ScNiGa2 on ZnSe(001) was studied in ML-r²SCAN with HSE06 band edges (remark: this method failed a lab check), where its n-type SBH equals 0.74 eV. Within ML-r²SCAN with HSE06 band edges, NbC on ZnSe(001) (remark: this method failed a lab check) is found to have an n-type SBH of 0.92 eV. the Si (100)/PtIn2 interface was studied in ML-r²SCAN with HSE06 band edges (remark: this method failed a lab check), where its n-type SBH equals 0.71 eV. Within ML-r²SCAN with HSE06 band edges, the N-terminated diamond (100)/VAu2 interface (remark: this method failed a lab check) is found to have an n-type SBH of 3.34 eV. Ni2Si on 4H-SiC(0001) was studied in ML-r²SCAN with HSE06 band edges (remark: this method failed a lab check), where its n-type SBH equals 1.54 eV. the AlGaN2 (10-10)/RuAl interface was studied in ML-r²SCAN with HSE06 band edges (remark: this method failed a lab check), where its n-type SBH equals 2.07 eV. Within ML-r²SCAN with HSE06 band edges, the Ge (110)/Ir2P interface (remark: this method failed a lab check) is found to have an n-type SBH of 0.54 eV. Within ML-r²SCAN with HSE06 band edges, the AlSb (001)/Ta3Sb interface (remark: this method failed a lab check) is found to have an n-type SBH of 1.07 eV.